Rough figures, taken from calculations and perturbed at random

We ran approximate HSE on a F-for-O substitution complexed with an O monovacancy (FO–VO) in m-hafnium oxide and found that its (2+/+) CTL above the VBM is 3.41 eV.